Surrogate-model predictions for possibly hypothetical materials:

| crystal | theory | remark | work of separation [J/m²] |
|---|---|---|---|
| Os(0001) deposited on Si2N2O(010) (sinoite structure) | ML-r²SCAN+rVV10 | this method failed a lab check | 2.44 |
| Ir(111) deposited on ZnWO4(010) (wolframite structure) | ML-r²SCAN+rVV10 | this method failed a lab check | 1.02 |
| Sb(0001) deposited on AlN(10−10) (wurtzite structure) | ML-r²SCAN+rVV10 | this method failed a lab check | 0.64 |
| Ag(111) deposited on Si-terminated W5Si3(110) (W5Si3 structure) | ML-r²SCAN+rVV10 | this method failed a lab check | 2.04 |